* cubic LaMg2 (110) on a trigonal CaZn2P2 (0001) substrate: ML-r2SCAN+rVV10 (remark: this method failed a lab check) separation work 1.7 J/m^2
* rhombohedral ordered ZnSe0.8S0.2 (No. 160), neutral V_Zn, Zn-rich: ML-DFT (r2SCAN) defect formation enthalpy ΔH_f 3.7 eV
* lead hafnate/Ba0.5Ca0.5Sn0.75Ti0.25O3 heterojunction, strained to KTaO3 (001): an ML model of a dielectric-dependent hybrid + SOC (remark: this method failed a lab check) conduction band offset (Ba0.5Ca0.5Sn0.75Ti0.25O3 relative to PbHfO3) 0.8 eV
* Fd-3m MgSc2S4(100) on P4/nmm NdSF(001), fit 2: ML-r2SCAN+rVV10 with HSE06 band edges (remark: 4f levels left out) valence band offset (MgSc2S4 relative to NdSF) 0.1 eV